# Properties predicted by machine learning for real and hypothetical materials

When migration of the calcium vacancy in monoclinic Ca8Zn7BeO16 in Cm (ion charge: 1, path: the easiest) is calculated with ML-HSE06 on a learned potential's paths, the barrier height for migration is 0.95 eV. We ran ML-r2SCAN+rVV10 with HSE06 band edges on the t-HfO2 (100)/Na2MgSnS4 (100) [I-4] heterojunction and found that its valence-band offset (film minus the substrate) is -1.38 eV. We ran ML-HSE06 on the (0001) surface plane of trigonal Y2O2(SiAs2) in P-3m1 (from the bulk band edges) and found that its ionisation energy is 4.83 eV. When the (101) surface of Lu2ZnS4 in Pnma (from the bulk band edges) is calculated with ML-HSE06, the ionisation energy is 6.75 eV. When bilayer Hg(OH)2 is calculated with ML-r2SCAN+rVV10 (remark: this method failed a lab check), the work of adhesion (Wad) is 0.545 J/m2. When amorphous Sb50In26Al24 oxide is calculated with ML-r2SCAN (remark: a learned potential made the glass), the εs is 13.5. When amorphous Sc0.6Sn0.4O1.7 on top of 3C-SiC is calculated with ML-r2SCAN with hybrid band edges (remark: a learned potential made the glass; this method failed a lab check), the electron barrier height is 0.79 eV. We ran ML-r2SCAN+rVV10 with HSE06 band edges on Pm-3m LuPd(110) on R-3m CdCl2(0001) (remark: this method failed a lab check) and found that its Schottky barrier to the conduction band is 0.21 eV. When tetragonal Pt7Be4Pb (001) in P4/nmm is calculated with ML-RPBE, the Ead of H using RPBE is -0.07 eV. When the S_{N} defect in tetragonal SrBe2N2 in I4/mcm is calculated with ML-HSE06 (remark: further charges may be stable), the donor level (+1/0) above Ev is 3.10 eV. We ran ML-r2SCAN with HSE06 band edges on the N_{O} defect in rhombohedral Li8PbO6 in R-3 (remark: further charges may be stable) and found that its acceptor level (0/−1) above Ev is 2.41 eV. When amorphous iron-silicon-boron-tellurium (64 at.% Fe, 13 at.% Si, 17 at.% B and 6 at.% Te) is calculated with ML-r2SCAN (remark: a learned potential made the glass), the gravimetric density is 6.85 g/cm3.